Estimated by a model fitted to DFT

| Compound | Symmetry | System | Method | Result |
|---|---|---|---|---|
| α-aluminum(III) oxide | - | C-on-Al substitution adjacent to a Li-on-Al substitution (C_Al–Li_Al) | ML-HSE06 | association energy for (C_Al–Li_Al)′′′′′ from C_Al′′′ + Li_Al′′ (positive = bound) -1.63 eV |
| alpha-quartz germanium(IV) oxide | - | In-on-Ge substitution adjacent to a Sn-on-Ge substitution (In_Ge–Sn_Ge) | ML-estimated HSE06 | association energy for (In_Ge–Sn_Ge)× from In_Ge× + Sn_Ge× (positive = bound) 0.14 eV |
| m-hafnium(IV) oxide | - | Fe interstitial adjacent to the Li interstitial (Fe_i–Li_i) | ML-HSE06 | association energy for Fermi level at the host's own trapped hole's level (positive = bound) -0.58 eV |
| bixbyite diindium trioxide | - | Mg-on-In substitution adjacent to a Si-on-O substitution (Mg_In–Si_O) | ML-estimated HSE06 | association energy for (Mg_In–Si_O)••• from Mg_In′ + Si_O•••• (positive = bound) 2.56 eV |
| diamond cubic Si | Fd-3m | interstitial Fe next to interstitial H | estimated HSE06 | association energy for neutral pair from neutral constituents (positive = bound) 1.61 eV |
| gallium monophosphide | - | N-on-P substitution adjacent to the Na interstitial (N_P–Na_i) | ML-estimated HSE06 | association energy for neutral pair from neutral constituents (positive = bound) -0.01 eV |
| rhombohedral lanthanum aluminium oxide | - | Si-on-O substitution adjacent to a Zn-on-Al substitution (Si_O–Zn_Al) | ML-estimated HSE06 | association energy for Fermi energy at the valence band edge (positive = bound) 0.8 eV |
| monoclinic ZrO2 | P21/c | Re on Zr's site next to Sr on Zr's site | ML-HSE06 | association energy for (Re_Zr–Sr_Zr)′′ from Re_Zr× + Sr_Zr′′ (positive = bound) 0.21 eV |
| gallium mononitride | - | Nb-on-Ga substitution adjacent to a Ta-on-Ga substitution (Nb_Ga–Ta_Ga) | ML-HSE06 | association energy for neutral pair from neutral constituents (positive = bound) 0.73 eV |
| HfZrO4 | Pc | Ti on Hf's site next to interstitial F, an ordered alloy | ML-predicted HSE06 | association energy for neutral pair from neutral constituents (positive = bound) 0.23 eV |
| aluminium arsenide | - | C-on-As substitution adjacent to a Zn-on-Al substitution (C_As–Zn_Al) | ML-HSE06 | association energy for (C_As–Zn_Al)′′ from C_As′ + Zn_Al′ (positive = bound) -0.5 eV |
| 2H-tungsten(IV) selenide | - | Zn-on-W substitution adjacent to the C interstitial (Zn_W–C_i) | estimated HSE06 | association energy for Fermi energy at the conduction band edge (positive = bound) 2.1 eV |